formula  space group  case  theory  surface energy [J/m2]
Ag3VSe4  P-43m  (310) surface  ML-DFT-r2SCAN  0.35
Bi2TiSe5  P-1  (001) facet  ML-r2SCAN+rVV10  0.21
NpSe3  P21/m  (001) facet  ML-DFT-r2SCAN  0.07
MgThS3  Cmcm  (021) facet  ML-DFT-r2SCAN  0.61